A pair of Pd_Ir and Ir_Pd antisite defects in hexagonal ScIrPd [P-62m, #189] (charge: 0) was studied in ML-r²SCAN, where its total energy change on exchanging the positions of two nearby atoms equals -0.03 eV.
A pair of Ag_Ni and Ni_Ag antisite defects in hexagonal AgNi [P63/mmc, #194] (charge: 0) was studied in ML-r²SCAN, where its total energy change on exchanging the positions of two nearby atoms equals 0.07 eV.
Te and Ti on each other's sites in Ti5Te4 [I4/m] (charge: 0) was studied in ML-r²SCAN, where its total energy change on exchanging the positions of two nearby atoms equals 4.34 eV.
Within ML-r²SCAN+rVV10, a pair of Rb_S and S_Rb antisite defects in monoclinic RbInS2 [C2/c, #15] (charge: 0) is found to have a total energy change on exchanging the positions of two nearby atoms of 3.65 eV.
La and Ti on each other's sites in La2TiO5 [Pnma] (charge: 0) was studied in ML-r²SCAN, where its total energy change on exchanging the positions of two nearby atoms equals 3.14 eV.
Within ML-r²SCAN, a pair of Ni_Ge and Ge_Ni antisite defects in cubic Ni3Ge [Pm-3m, #221] (charge: 0) is found to have a total energy change on exchanging the positions of two nearby atoms of 1.59 eV.
A pair of Ge_Mn and Mn_Ge antisite defects in tetragonal NiMn2Ge2 [I4/mmm, #139] (charge: 0) was studied in ML-r²SCAN, where its total energy change on exchanging the positions of two nearby atoms equals 1.79 eV.
Ba and O on each other's sites in Rb2Ba2O3 [C2/m] (charge: 0) was studied in ML-r²SCAN, where its total energy change on exchanging the positions of two nearby atoms equals 5.89 eV.
Within ML-r²SCAN, a pair of Sb_Nb and Nb_Sb antisite defects in Cr3Si-type Nb3Sb (charge: 0) is found to have a total energy change on exchanging the positions of two nearby atoms of 2.51 eV.
Sc and P on each other's sites in Sc6FeP2 [Pmc21] (charge: 0) was studied in ML-r²SCAN, where its total energy change on exchanging the positions of two nearby atoms equals 3.43 eV.
Ni and W on each other's sites in Mg2NiWO6 [Fm-3m] (charge: 0) was studied in ML-r²SCAN+U, where its total energy change on exchanging the positions of two nearby atoms equals 2.92 eV.
A pair of Cu_Ni and Ni_Cu antisite defects in triclinic Cu4NiSi2S7 [P1, #1] (charge: 0) was studied in ML-r²SCAN, where its total energy change on exchanging the positions of two nearby atoms equals 0.11 eV.